GaP0.125As0.875/Ge0.15625Si0.84375 interface on a (110) GaAs substrate | ML-HSE06+SOC (remark: this method failed a lab check) | conduction-band edge of Si0.84375Ge0.15625 above that of GaAs0.875P0.125: -0.38 eV
largely disordered Lu3Nb–a-HfO2 interface | ML-r²SCAN (remark: a learned potential made the glass) | unrelaxed Wad: 4.56 J/m²
a-Si0.6Ca0.4O0.58N0.68 | ML-r2SCAN with HSE06's shift (remark: a learned potential made the glass; this method failed a lab check) | estimated Tauc optical gap: 4.76 eV
β-In0.25Al0.75GaO3/β-In0.5Al1.5O3 interface on a (−201) β-Ga2O3 substrate | an ML model of a dielectric-dependent hybrid+SOC (remark: this method failed a lab check) | valence-band edge of β-Al0.75In0.25GaO3 above that of β-Al1.5In0.5O3: 0.09 eV
CdMgAsF (P4/nmm), absolute temperature 300 K | ML-r²SCAN | isotopically pure κph: 2.02 W m-1 K-1
Co2MnGa (Fm-3m) | ML-PBEsol | resistivity ρ at 300 K: 32.7 μΩ·cm
NbZn3/Ge(111) | ML-r2SCAN with HSE06 band edges (remark: this method failed a lab check) | electron injection barrier: 0.58 eV
In0.625Ga0.375Sb/AlSb on CdTe(110) | ML-HSE06+SOC (remark: this method failed a lab check) | conduction-band edge of AlSb above that of In0.625Ga0.375Sb: 0.79 eV
SrGe/AlGaN2(10-10) | ML-r2SCAN with HSE06 band edges (remark: this method failed a lab check) | electron injection barrier: 1.61 eV
olivine-type Ca2GeS4(001) surface, from the bulk band edges | ML-HSE06 | ionization potential (IP): 6.61 eV
LiZr2N3 (Immm) | ML-r2SCAN, quasi-harmonic to first order | average linear CTE at 300 K (r2SCAN): 10.5 ppm/°C
TaN(100) contact to BiOCl monolayer | ML-r2SCAN+rVV10 with HSE06 band edges (remark: this method failed a lab check) | electron injection barrier: -0.64 eV